# A fitted model's guesses for known or invented materials

Compound & Space group & Theory & Lead of parallel spins over the best other order [meV per magnetic atom] \\
\hline
Sr2CoBOHf & #129 & ML-r2SCAN+rVV10 & -4 \\